Estimated by a model fitted to DFT

Formula & Theory & Remark & Work of separation [J/m²] \\
\hline
rhombohedral BaTiO3(11-20) covered by Au(100) & ML-r2SCAN+rVV10 & this method failed a lab check: work of separation & 0.82 \\
Cu2CdSnTe4(001) covered by InAs(110) & ML-r2SCAN+rVV10 & - & 0.43 \\
Pm-3m NdHg(100) on P63/mmc V2GaC(0001) & ML-r2SCAN+rVV10 & - & 3.06 \\
Sr2SnS4(100) covered by Bi2Ir2O7(110) & ML-r2SCAN+rVV10 & this method failed a lab check: work of separation & 1.22 \\
ScSe(100) covered by BaNb4O6(001) & ML-r2SCAN+rVV10 & - & 1.59 \\
tetragonal ZrO2(001) covered by Nb3Sn(100) & ML-r2SCAN+rVV10 & this method failed a lab check: work of separation & 2.11 \\
Re(0001) bonded to AlN(10−10) (wurtzite type) & ML-r2SCAN+rVV10 & this method failed its lab check & 2.82 \\
CsO(011) covered by ZrRh3(110) & ML-r2SCAN+rVV10 & this method failed a lab check: work of separation & 0.62 \\
ThRh3(111) covered by PrB6(111) & ML-r2SCAN+rVV10 & - & 3.87 \\
K3Sb(10-10) covered by Ga(111) & ML-r2SCAN+rVV10 & this method failed a lab check: work of separation & 0.83 \\
Ta2GaC(0001) covered by ScGe(111) & ML-r2SCAN+rVV10 & - & 3.71 \\
Ca3GeO(121) covered by SiGe(110) & ML-r2SCAN+rVV10 & - & 1.61 \\
ZnTe(111)B covered by PdAs2(111) & ML-r2SCAN+rVV10 & this method failed a lab check: work of separation & 1.19 \\
I4/mcm Zr2Ni(110) on Fd-3m YNi2(111) & ML-r2SCAN+rVV10 & - & 4.27 \\
Pd4Se(100) covered by TaNi3(001) & ML-r2SCAN+rVV10 & - & 3.99 \\
Pnma Ca3SiO(100) on Imma Ca3GeO(121) & ML-r2SCAN+rVV10 & - & 1.99 \\